Students should remember that Fm-3m DyIn0.8Sb0.2Ag2 has an ML-estimated Debye temperature Θ_D of 226 K.